Surrogate-model predictions

Task: estimate the estimated HSE06 hybrid DFT result for Cl on N's site next to interstitial Li in wurtzite GaN [P63mc].
Answer: binding energy (positive if they attract) (Cl_N(+2) + Li_i(+1) → Cl_N–Li_i(+3)) -0.85 eV

Task: estimate the ML-estimated HSE06 hybrid DFT result for Cd on In's site next to Cu on In's site in zinc-blende InP [F-43m].
Answer: binding energy (positive if they attract) (Cd_In(-1) + Cu_In(0) + h⁺ → Cd_In–Cu_In(0)) 0.34 eV

Task: estimate the ML-predicted HSE06 hybrid DFT result for Fe_{Mg}-Cuᵢ in MgO (remark: shallow levels aren't counted).
Answer: transition level above valence band (0/-1) 5.83 eV

Task: estimate the ML-estimated r2SCAN meta-GGA result for diffusion of the Pt_{Zr}-V_{Zr} complex in ZrN [Fm-3m, no. 225] (rock-salt).
Answer: migration barrier 3.65 eV

Task: estimate the ML-predicted HSE06 hybrid DFT result for Fe_{Al}-Mo_{Al} in sapphire (Al₂O₃) (remark: shallow levels aren't counted).
Answer: transition level above valence band (+3/+2) 1.43 eV

Q: What does ML-predicted r2SCAN meta-GGA give for Ga migration by the interstitial mechanism in BeO [P63mc] (wurtzite, charge +1)?
A: The migration barrier is 0.82 eV.

Task: estimate the ML-predicted HSE06 hybrid DFT result for Fe_{Al}-Nᵢ in AlN.
Answer: binding energy (positive if they attract) (Fe_Al(-1) + N_i(-1) → Fe_Al–N_i(-2)) 0.29 eV

Q: What does surrogate HSE06 hybrid DFT give for Cl_{O}-S_{O} in monoclinic ZrO₂ [P2₁/c, no. 14] (remark: shallow levels aren't counted)?
A: The transition level above valence band (+5/+3) is 1.31 eV.

Q: What does ML-HSE06 hybrid DFT give for B_{Hf}-Zr_{Hf} in monoclinic HfO₂ [P2₁/c, no. 14]?
A: The binding energy (positive if they attract) (B_Hf(+2) + Zr_Hf(0) → B_Hf–Zr_Hf(+2)) is 0.08 eV.

Task: estimate the ML-estimated HSE06 hybrid DFT result for Ag on Zn's site next to Zr on Zn's site in wurtzite ZnO [P63mc] (remark: shallow levels aren't counted).
Answer: transition level above valence band (+2/+1) 0.33 eV

Task: estimate the ML-estimated HSE06 hybrid DFT result for Coᵢ-Cuᵢ in β-Ga₂O₃ [C2/m, no. 12].
Answer: binding energy (positive if they attract) (between neutral defects) 0.9 eV

Q: What does estimated r2SCAN meta-GGA give for vacancy-mediated vanadium diffusion on the silicon sublattice in SiC [F-43m, no. 216] (3C, -1 charge state)?
A: The migration barrier is 4.45 eV.

Q: What does ML-estimated HSE06 hybrid DFT give for B_{C}-Fᵢ in cubic diamond (C)?
A: The binding energy (positive if they attract) (Fermi level at the conduction band's bottom) is -1.4 eV.

Q: What does ML-estimated HSE06 hybrid DFT give for C_{La}-Oᵢ in A-La₂O₃?
A: The binding energy (positive if they attract) (C_La(-1) + O_i(-2) → C_La–O_i(-3)) is 0.92 eV.

Q: What does estimated HSE06 hybrid DFT give for C_{Si}-Kᵢ in β-Si₃N₄?
A: The binding energy (positive if they attract) (Fermi level at the valence band's top) is 0.33 eV.

Q: What does ML-predicted HSE06 hybrid DFT give for Sc_{Si}-V_{O} in Si₂N₂O [Cmc2₁, no. 36]?
A: The binding energy (positive if they attract) (Sc_Si(-1) + v_O(0) → Sc_Si–v_O(-1)) is 0.76 eV.

Task: estimate the surrogate HSE06 hybrid DFT result for interstitial argon (Arᵢ) diffusion in HfSiO₄ [I4₁/amd, no. 141] (zircon-type, neutral).
Answer: migration barrier 0.16 eV

Q: What does ML-HSE06 hybrid DFT give for interstitial Be next to interstitial H in 2H-MoS2 [P63/mmc]?
A: The binding energy (positive if they attract) (between neutral defects) is 1.54 eV.

Q: What does ML-estimated HSE06 hybrid DFT give for interstitial bromine (Brᵢ) diffusion in Sc₂O₃ [Ia-3, no. 206] (bixbyite, -1 charge state)?
A: The migration barrier is 1.64 eV.

Task: estimate the surrogate HSE06 hybrid DFT result for Al_{W}-Crᵢ in 2H-WSe₂ [P6₃/mmc, no. 194] (remark: shallow levels aren't counted).
Answer: transition level above valence band (0/-1) 0.47 eV

Task: estimate the ML-predicted HSE06 hybrid DFT result for Mg_{Zr}-S_{O} in ordered Hf₀.₅Zr₀.₅O₂ [Pc, no. 7] (ordered mixed crystal).
Answer: binding energy (positive if they attract) (Mg_Zr(-2) + S_O(0) → Mg_Zr–S_O(-2)) 0.53 eV

Q: What does estimated r2SCAN meta-GGA give for diffusion of the B_{Co}-V_{Co} complex in Co [P6₃/mmc, no. 194] (hcp)?
A: The migration barrier is 0.84 eV.

Q: What does surrogate HSE06 hybrid DFT give for Hf on Si's site next to S on O's site in α-quartz SiO2 [P3221] (remark: shallow levels aren't counted)?
A: The transition level above valence band (0/-2) is 7.26 eV.

Q: What does ML-predicted HSE06 hybrid DFT give for C_{O}-Hᵢ in α-quartz GeO₂?
A: The binding energy (positive if they attract) (C_O(-1) + H_i(+1) → C_O–H_i(0)) is 2.83 eV.

Task: estimate the ML-estimated HSE06 hybrid DFT result for F migration by the interstitial mechanism in ZnTe [F-43m] (zinc-blende, charge +1).
Answer: migration barrier 1.42 eV

Q: What does ML-estimated HSE06 hybrid DFT give for Coᵢ-Coᵢ in Si (remark: shallow levels aren't counted)?
A: The transition level below conduction band (+2/+1) is 0.5 eV.

Task: estimate the surrogate HSE06 hybrid DFT result for Cd on B's site next to O on N's site in h-BN [P63/mmc] (remark: shallow levels aren't counted).
Answer: transition level above valence band (+1/0) 0.55 eV

Task: estimate the ML-estimated HSE06 hybrid DFT result for Ge_{Si}-Hᵢ in zircon (ZrSiO₄) (remark: shallow levels aren't counted).
Answer: transition level below conduction band (+1/-1) 1.94 eV